FePd2Cd (space group P4/mmm), Cd vacancy hopping, path: the easiest by ML-r2SCAN on a learned potential's paths → barrier height for migration 0.68 eV
C5H11NO2S (space group C2/c), H migration by the interstitial mechanism, charge: 1, path: the easiest by ML-HSE06 on a learned potential's paths → barrier height for migration 0.37 eV
C12H11N5O (space group P21), O vacancy hopping, ion charge: -2, path: the easiest by ML-r2SCAN on a learned potential's paths → barrier height for migration 1.29 eV
NiO2 (space group Pa-3), O vacancy hopping, path: the easiest by ML-HSE06 on a learned potential's paths → barrier height for migration 2.08 eV